Compound	Symmetry	Theory	ΔEf [eV/atom]
LaNb₃	#166	ML-DFT-r2SCAN	0.16
Zn₄Ag₁₄Pd₄Pt	#38	ML-DFT-r2SCAN	-0.12
Ni₄Ga₃As	#146	ML-r2SCAN+rVV10	-0.33
Al₄Zn₉In₂Sb₂Pt	#166	ML-DFT-r2SCAN	-0.08